* SiO$_2$ (101) (α-cristobalite type) with a Pt (001) overlayer: ML-r2SCAN+rVV10 with HSE06 band edges n-SBH 4.6 eV
* orthorhombic perovskite-type LaInO$_3$ (100) with a RuAl (110) overlayer: ML-r2SCAN+rVV10 with HSE06 band edges n-SBH 1.3 eV
* monoclinic tungsten trioxide-type WO$_3$ (001) with a Pb (001) overlayer: ML-r2SCAN+rVV10 with HSE06 band edges n-SBH 0.3 eV
* Cu(001) on ZrO2(210) (polar orthorhombic hafnia structure): ML-r2SCAN+rVV10 with HSE06 band edges n-SBH 2.0 eV
* Ga$_2$O$_3$ (0001) (corundum type) with an AgMg (110) overlayer: ML-r2SCAN+rVV10 with HSE06 band edges n-SBH 0.6 eV
* wolframite-type ZnWO$_4$ (010) with a K (110) overlayer: ML-r2SCAN+rVV10 with HSE06 band edges n-SBH 0.2 eV
* spinel-type ZnAl$_2$O$_4$ (001) with a Cu (001) overlayer: ML-r2SCAN+rVV10 with HSE06 band edges n-SBH 2.4 eV
* Zr-terminated orthorhombic perovskite-type CaZrO$_3$ (010) with a Sb (0001) overlayer: ML-r2SCAN+rVV10 with HSE06 band edges n-SBH 3.0 eV
* monazite-type LaPO$_4$ (001) with a Re (0001) overlayer: ML-r2SCAN+rVV10 with HSE06 band edges n-SBH 3.1 eV
* scheelite-type PbWO$_4$ (001) with a Rh (111) overlayer: ML-r2SCAN+rVV10 with HSE06 band edges n-SBH 1.8 eV
* RuAl(110) on Ca-ended CaTiO3(010) (orthorhombic perovskite structure): ML-r2SCAN+rVV10 with HSE06 band edges n-SBH 0.8 eV
* thortveitite-type Y$_2$Si$_2$O$_7$ (111) with an Al (111) overlayer: ML-r2SCAN+rVV10 with HSE06 band edges n-SBH 1.8 eV
* rhombohedral perovskite-type LaAlO$_3$ (10−14) with a V (110) overlayer: ML-r2SCAN+rVV10 with HSE06 band edges n-SBH 1.1 eV
* BaO-terminated cubic perovskite-type BaSnO$_3$ (001) with a Ni (001) overlayer: ML-r2SCAN+rVV10 with HSE06 band edges n-SBH -0.3 eV
* orthorhombic perovskite-type YAlO$_3$ (100) with a Zn (0001) overlayer: ML-r2SCAN+rVV10 with HSE06 band edges n-SBH 3.0 eV
* wurtzite-type BeO (11−20) with a Ni (111) overlayer: ML-r2SCAN+rVV10 with HSE06 band edges n-SBH 5.2 eV
* NiAl(110) on Sc2Si2O7(110) (thortveitite structure): ML-r2SCAN+rVV10 with HSE06 band edges n-SBH 1.8 eV
* Ag(111) on Si-ended La2SiO5(010) (X1 oxyorthosilicate structure): ML-r2SCAN+rVV10 with HSE06 band edges n-SBH 2.4 eV
* rock salt-type KCl (110) with a Cr (110) overlayer: ML-r2SCAN+rVV10 with HSE06 band edges n-SBH 1.7 eV
* calcite-type MgCO$_3$ (10−14) with a La (111) overlayer: ML-r2SCAN+rVV10 with HSE06 band edges n-SBH 1.6 eV
* Ga(010) on TeO2(101) (paratellurite structure): ML-r2SCAN+rVV10 with HSE06 band edges n-SBH 1.5 eV
* V(110) on Nb2O5(110) (B-type pentoxide structure): ML-r2SCAN+rVV10 with HSE06 band edges n-SBH 0.2 eV
* delafossite-type CuAlO$_2$ (01−12) with a Ta (110) overlayer: ML-r2SCAN+rVV10 with HSE06 band edges n-SBH 1.8 eV
* Si$_3$N$_4$ (0001) (α-silicon nitride type) with a Ga (010) overlayer: ML-r2SCAN+rVV10 with HSE06 band edges n-SBH 3.8 eV